Estimated by a model fitted to DFT

{"compound": "monoclinic HfO2", "system": "Ca atom occupying a Hf site beside Ca at a Hf site", "method": "ML-estimated HSE06", "binding energy (positive if they attract) (between neutral defects) [eV]": 0.58}